Si0.35Nb0.27Ba0.19Ca0.19O1.755 glass was studied in ML-r2SCAN+rVV10 (remark: a learned potential made the glass), where its gravimetric density equals 3.88 g/cm³. Within ML-r2SCAN+rVV10, amorphous 41.8In2O3·38.3SnO2·19.9MgO (remark: a learned potential made the glass) is found to have a gravimetric density of 6.44 g/cm³. B19N5W76 glass was studied in ML-r2SCAN meta-GGA (remark: a learned potential made the glass), where its gravimetric density equals 16.65 g/cm³. Within ML-r2SCAN+rVV10, amorphous Sn64W24Zn12 oxide (remark: a learned potential made the glass) is found to have a gravimetric density of 6.50 g/cm³.